Machine-learning estimates, not calculations

thorium mononitride (111) [Fm-3m] on a copper aluminum disulfide (110) [I-42d] substrate by ML-predicted r²SCAN+rVV10 (remark: this method failed a lab check: work of separation) => interface separation energy 2.07 J/m²
R-3m B6O(01-12) on Pnma NaMgF3(001) by ML-predicted r²SCAN+rVV10 => interface separation energy 1.24 J/m²
HfIr₃(110) [Pm-3m] on a Pd₂B(010) [Pnnm] substrate by ML-predicted r²SCAN+rVV10 => interface separation energy 3.91 J/m²
Pbam Y4C5(100) on I4/mmm TiGa3(101) by ML-predicted r²SCAN+rVV10 => interface separation energy 1.61 J/m²
Cu(111) on MoB2(01−12) (rhombohedral MoB2 structure) by ML-predicted r²SCAN+rVV10 (remark: this method has passed no lab check, and failed one on pairs that react) => work of interfacial separation per unit area 3.23 J/m²
P63/mmc SrCuAs(10-10) on Fm-3m KCl(100) by ML-predicted r²SCAN+rVV10 => interface separation energy 0.43 J/m²
scandium niobate (010) [P2/c] on a strontium pyroborate (100) [P2₁/c] substrate by ML-predicted r²SCAN+rVV10 => interface separation energy 0.82 J/m²
Nb₅Se₄(110) [I4/m] on a lanthanum monoselenide (100) [Fm-3m] substrate by ML-predicted r²SCAN+rVV10 => interface separation energy 1.02 J/m²
palladium(111) [Fm-3m] on a tin selenide (100) [Pnma] substrate by ML-predicted r²SCAN+rVV10 (remark: this method failed a lab check: work of separation) => interface separation energy 1.8 J/m²
cobalt monosilicide (001)–strontium(111) interface by ML-predicted r²SCAN+rVV10 (remark: this method has passed no lab check, and failed one on pairs that react) => work of interfacial separation per unit area 2.07 J/m²
Cmcm LaRh(111) on Fm-3m Au(100) by ML-predicted r²SCAN+rVV10 => interface separation energy 2.64 J/m²
V₈N(110) [P4₂/mnm] on a copper(110) [Fm-3m] substrate by ML-predicted r²SCAN+rVV10 => interface separation energy 3.87 J/m²